Values estimated by a neural network for real and hypothetical materials (not first-principles results):

With ML-r²SCAN, we obtain for Hf2MoC3(10-12) (P63/mmc) an E_vac − E_F of 4.00 eV. Calculations on the (111) surface of YSnGa (Cmcm) with ML-r2SCAN+rVV10 yield an E_vac − E_F of 3.95 eV. Calculations on Y2Pt3Cu4(001) (Cmcm) with ML-r²SCAN yield an E_vac − E_F of 4.18 eV. With ML-r²SCAN, we obtain for TaIrAl(111) (F-43m) an E_vac − E_F of 4.41 eV. With ML-r2SCAN+rVV10, we obtain for AgBi5Se2(11-20) (R3m) an E_vac − E_F of 4.25 eV. Calculations on the (115) surface of Y2MgPd4Ga3 (P-4m2) with ML-r²SCAN yield an E_vac − E_F of 3.94 eV. Calculations on InNb6S8(10-10) (P-6) with ML-r²SCAN yield an E_vac − E_F of 4.14 eV. With ML-r²SCAN, we obtain for the (010) facet of HfGe2 (hafnium digermanide) (Cmcm) an E_vac − E_F of 4.24 eV.